Machine-learning estimates for real and hypothetical materials (not calculations).

- LaEu6Br5Cl3F7 (Ama2): ML-r2SCAN meta-GGA energy of formation -3.31 eV/atom
- Ag<sub>2</sub>Se<sub>3</sub>Sr<sub>2</sub> (C2/m): ML-r2SCAN and r2SCAN+rVV10 electronic permittivity 6.43